{"formula": "interface of β-Al1.25In0.5Ga0.25O3 with β-Al0.25In0.5Ga1.25O3 grown on β-Al0.5Ga1.5O3(−201)", "xc": "an ML model of a dielectric-dependent hybrid + SOC", "remark": "this method failed a lab check", "VBM of β-Al1.25In0.5Ga0.25O3 relative to β-Al0.25In0.5Ga1.25O3 [eV]": -0.3}
{"formula": "interface of CaZrO3 with K0.5Na0.5Ta0.75Nb0.25O3 grown on BiInO3(001)", "xc": "an ML model of a dielectric-dependent hybrid + SOC", "remark": "this method failed a lab check", "VBM of CaZrO3 relative to K0.5Na0.5Ta0.75Nb0.25O3 [eV]": -0.5}
{"formula": "interface of β-(AlxGa1−x)2O3 (x = 0.125) with β-Al0.25In0.5Ga1.25O3 grown on β-AlGaO3(010)", "xc": "an ML model of a dielectric-dependent hybrid + SOC", "remark": "this method failed a lab check", "VBM of β-Al0.25Ga1.75O3 relative to β-Al0.25In0.5Ga1.25O3 [eV]": -0.2}
{"formula": "β-Al0.75Ga1.25O3/β-Al1.25Ga0.75O3 on β-Al0.25In0.25Ga1.5O3(−201)", "xc": "an ML model of a dielectric-dependent hybrid + SOC", "remark": "this method failed a lab check", "VBM of β-Al0.75Ga1.25O3 relative to β-Al1.25Ga0.75O3 [eV]": 0.2}
{"formula": "BaSnO3/KTa0.25Nb0.75O3 on Ba0.5Pb0.5Zr0.5Ge0.5O3(001)", "xc": "an ML model of a dielectric-dependent hybrid + SOC", "remark": "this method failed a lab check", "VBM of BaSnO3 relative to KTa0.25Nb0.75O3 [eV]": -0.6}
{"formula": "Sr0.5Pb0.5Hf0.25Ti0.75O3/K0.5Ag0.5Ta0.75Sb0.25O3 on BaSnO3(001)", "xc": "an ML model of a dielectric-dependent hybrid + SOC", "remark": "this method failed a lab check", "VBM of Sr0.5Pb0.5Hf0.25Ti0.75O3 relative to K0.5Ag0.5Ta0.75Sb0.25O3 [eV]": 0.7}
{"formula": "interface of La0.5Bi0.5Al0.5Sc0.5O3 with Ba0.5Pb0.5Zr0.75Ge0.25O3 grown on SrTiO3(001)", "xc": "an ML model of a dielectric-dependent hybrid + SOC", "remark": "this method failed a lab check", "VBM of La0.5Bi0.5Al0.5Sc0.5O3 relative to Ba0.5Pb0.5Zr0.75Ge0.25O3 [eV]": 0.1}
{"formula": "interface of β-(InxGa1−x)2O3 (x = 0.125) with β-Al1.25In0.5Ga0.25O3 grown on β-Al0.75In0.5Ga0.75O3(−201)", "xc": "an ML model of a dielectric-dependent hybrid + SOC", "remark": "this method failed a lab check", "VBM of β-In0.25Ga1.75O3 relative to β-Al1.25In0.5Ga0.25O3 [eV]": 0.1}
{"formula": "interface of Y0.5Bi0.5Al0.5Lu0.5O3 with SrSnO3 grown on CaZrO3(001)", "xc": "an ML model of a dielectric-dependent hybrid + SOC", "remark": "this method failed a lab check", "VBM of Y0.5Bi0.5Al0.5Lu0.5O3 relative to SrSnO3 [eV]": 1.7}
{"formula": "β-Al0.25In0.5Ga1.25O3/β-Al1.5In0.5O3 on β-Al0.75Ga1.25O3(010)", "xc": "an ML model of a dielectric-dependent hybrid + SOC", "remark": "this method failed a lab check", "VBM of β-Al0.25In0.5Ga1.25O3 relative to β-Al1.5In0.5O3 [eV]": 0.4}
{"formula": "β-Al1.25In0.5Ga0.25O3/β-Al1.25In0.25Ga0.5O3 on β-Ga2O3(−201)", "xc": "an ML model of a dielectric-dependent hybrid + SOC", "remark": "this method failed a lab check", "VBM of β-Al1.25In0.5Ga0.25O3 relative to β-Al1.25In0.25Ga0.5O3 [eV]": 0.2}
{"formula": "interface of KTaO3 with LaxBi1−xGaO3 (x = 0.5) grown on BaSnO3(001)", "xc": "an ML model of a dielectric-dependent hybrid + SOC", "remark": "this method failed a lab check", "VBM of KTaO3 relative to La0.5Bi0.5GaO3 [eV]": -0.4}
{"formula": "interface of BaSnO3 with AgTaO3 grown on Sr0.5Ca0.5HfO3(001)", "xc": "an ML model of a dielectric-dependent hybrid + SOC", "remark": "this method failed a lab check", "VBM of BaSnO3 relative to AgTaO3 [eV]": -1.1}
{"formula": "interface of PbSnO3 with BaSnxGe1−xO3 (x = 0.5) grown on Sr0.5Ca0.5HfO3(001)", "xc": "an ML model of a dielectric-dependent hybrid + SOC", "remark": "this method failed a lab check", "VBM of PbSnO3 relative to BaSn0.5Ge0.5O3 [eV]": 0.6}
{"formula": "interface of NaTaO3 with Ca0.5Pb0.5Sn0.25Ti0.75O3 grown on YGaO3(001)", "xc": "an ML model of a dielectric-dependent hybrid + SOC", "remark": "this method failed a lab check", "VBM of NaTaO3 relative to Ca0.5Pb0.5Sn0.25Ti0.75O3 [eV]": -1.7}
{"formula": "interface of β-(AlxGa1−x)2O3 (x = 0.125) with β-Ga2O3 grown on β-Al1.25In0.25Ga0.5O3(010)", "xc": "an ML model of a dielectric-dependent hybrid + SOC", "remark": "this method failed a lab check", "VBM of β-Al0.25Ga1.75O3 relative to β-Ga2O3 [eV]": 0.0}
{"formula": "interface of SrZrxHf1−xO3 (x = 0.75) with SrTiO3 grown on BiAl0.25Sc0.75O3(001)", "xc": "an ML model of a dielectric-dependent hybrid + SOC", "remark": "this method failed a lab check", "VBM of SrZr0.75Hf0.25O3 relative to SrTiO3 [eV]": -0.8}
{"formula": "β-Al0.5In0.25Ga1.25O3/β-Al1.5Ga0.5O3 on β-Al1.25In0.25Ga0.5O3(−201)", "xc": "an ML model of a dielectric-dependent hybrid + SOC", "remark": "this method failed a lab check", "VBM of β-Al0.5In0.25Ga1.25O3 relative to β-Al1.5Ga0.5O3 [eV]": 0.6}
{"formula": "PbHfO3/BiGa0.5Lu0.5O3 on BiAl0.5Y0.5O3(001)", "xc": "an ML model of a dielectric-dependent hybrid + SOC", "remark": "this method failed a lab check", "VBM of PbHfO3 relative to BiGa0.5Lu0.5O3 [eV]": 0.0}
{"formula": "Ba0.5Pb0.5Zr0.25Ti0.75O3/CaTiO3 on CaTiO3(001)", "xc": "an ML model of a dielectric-dependent hybrid + SOC", "remark": "this method failed a lab check", "VBM of Ba0.5Pb0.5Zr0.25Ti0.75O3 relative to CaTiO3 [eV]": 1.1}
{"formula": "β-In0.5Ga1.5O3/β-Ga2O3 on β-Al0.75In0.5Ga0.75O3(010)", "xc": "an ML model of a dielectric-dependent hybrid + SOC", "remark": "this method failed a lab check", "VBM of β-In0.5Ga1.5O3 relative to β-Ga2O3 [eV]": 0.0}
{"formula": "interface of SrSnO3 with LaGaxIn1−xO3 (x = 0.75) grown on K0.5Na0.5TaO3(001)", "xc": "an ML model of a dielectric-dependent hybrid + SOC", "remark": "this method failed a lab check", "VBM of SrSnO3 relative to LaGa0.75In0.25O3 [eV]": -0.7}
{"formula": "BiScO3/BiAl0.5Lu0.5O3 on BiScO3(001)", "xc": "an ML model of a dielectric-dependent hybrid + SOC", "remark": "this method failed a lab check", "VBM of BiScO3 relative to BiAl0.5Lu0.5O3 [eV]": 0.2}
{"formula": "interface of PbTiO3 with YGaO3 grown on CaTiO3(001)", "xc": "an ML model of a dielectric-dependent hybrid + SOC", "remark": "this method failed a lab check", "VBM of PbTiO3 relative to YGaO3 [eV]": 1.6}
{"formula": "KTaO3/CaZrO3 on GdScO3(001)", "xc": "an ML model of a dielectric-dependent hybrid + SOC", "remark": "this method failed a lab check", "VBM of KTaO3 relative to CaZrO3 [eV]": 0.2}
{"formula": "interface of PbSnxTi1−xO3 (x = 0.5) with K0.5Na0.5Ta0.25Nb0.75O3 grown on SrTiO3(001)", "xc": "an ML model of a dielectric-dependent hybrid + SOC", "remark": "this method failed a lab check", "VBM of PbSn0.5Ti0.5O3 relative to K0.5Na0.5Ta0.25Nb0.75O3 [eV]": 0.9}
{"formula": "SrSnO3/KTaO3 on SrTiO3(001)", "xc": "an ML model of a dielectric-dependent hybrid + SOC", "remark": "this method failed a lab check", "VBM of SrSnO3 relative to KTaO3 [eV]": -0.4}
{"formula": "interface of KNbO3 with KxAg1−xTaO3 (x = 0.5) grown on La0.5Bi0.5Al0.25Sc0.75O3(001)", "xc": "an ML model of a dielectric-dependent hybrid + SOC", "remark": "this method failed a lab check", "VBM of KNbO3 relative to K0.5Ag0.5TaO3 [eV]": -0.1}
{"formula": "Sr0.5Pb0.5Zr0.75Hf0.25O3/AgTaO3 on KNbO3(001)", "xc": "an ML model of a dielectric-dependent hybrid + SOC", "remark": "this method failed a lab check", "VBM of Sr0.5Pb0.5Zr0.75Hf0.25O3 relative to AgTaO3 [eV]": 0.4}
{"formula": "interface of PbTiO3 with LaAlxSc1−xO3 (x = 0.75) grown on BaTi0.25Ge0.75O3(001)", "xc": "an ML model of a dielectric-dependent hybrid + SOC", "remark": "this method failed a lab check", "VBM of PbTiO3 relative to LaAl0.75Sc0.25O3 [eV]": 1.1}
{"formula": "interface of KNbO3 with BaHfxSn1−xO3 (x = 0.5) grown on SrHf0.75Ti0.25O3(001)", "xc": "an ML model of a dielectric-dependent hybrid + SOC", "remark": "this method failed a lab check", "VBM of KNbO3 relative to BaHf0.5Sn0.5O3 [eV]": 0.6}
{"formula": "interface of KSbO3 with K0.5Ag0.5Ta0.75Sb0.25O3 grown on LaScO3(001)", "xc": "an ML model of a dielectric-dependent hybrid + SOC", "remark": "this method failed a lab check", "VBM of KSbO3 relative to K0.5Ag0.5Ta0.75Sb0.25O3 [eV]": -0.1}